{"compound": "H2Np2STe", "space_group": "P-3m1", "method": "ML-hybrid DFT (HSE06)", "electronic permittivity": 8.7}
{"compound": "Cl2Cu3O6S2", "space_group": "C2/m", "method": "ML-r2SCAN+rVV10 and HSE06", "static dielectric constant": 7.9}
{"compound": "Ca3Ga2OPbS4Sn", "space_group": "C2/c", "method": "ML-DFT (r2SCAN)", "bulk modulus [GPa]": 56}
{"compound": "rubidium silver gallium fluoride (Rb2AgGaF6)", "space_group": "Immm", "method": "ML-hybrid DFT (HSE06)", "electronic permittivity": 2.20}
{"compound": "SrAu2Ga intermetallic", "space_group": "Pnma", "method": "ML-DFT (r2SCAN)", "plasma frequency [eV]": 3.09}
{"compound": "BiHO6Se2", "space_group": "Cc", "system": "bromine at the oxygen position", "method": "ML-r2SCAN+rVV10 with HSE06 band edges", "remark": "further charges may be stable", "transition level above valence band (0/-1) [eV]": 2.58}
{"compound": "Ni2SbTe2 (0001) surface", "space_group": "P6_3/mmc", "method": "ML-RPBE", "adsorption energy of H by RPBE [eV]": 0.92}
{"compound": "a-Si0.75N0.1H0.15 (1.836 g/cc)", "method": "ML-r2SCAN+rVV10", "remark": "a learned potential made the glass", "formation energy [eV/atom]": 0.14}
{"compound": "francium gallium fluoride (FrGaF4)", "space_group": "C2/c", "system": "Ga/Fr site exchange, charge: 0", "method": "ML-DFT (r2SCAN)", "energy to exchange two nearby atoms [eV]": 4.51}
{"compound": "a-Te72Ge23Si5", "method": "ML-r2SCAN+D3", "remark": "a learned potential made the glass", "formation energy [eV/atom]": 0.06}
{"compound": "NbAu8", "space_group": "I4/mmm", "system": "(101) surface", "method": "ML-r2SCAN+rVV10", "surface energy [J/m2]": 1.32}
{"compound": "CdTi9S16", "space_group": "P-3m1", "system": "(10-10) surface", "method": "ML-r2SCAN+D4", "work function [eV]": 4.99}